Calculated results with some random noise added

approximate HSE gives C on Si's site next to P on Si's site in 3C-SiC (F-43m) a binding energy (positive if they attract) (Fermi level at mid-gap) of -0.23 eV.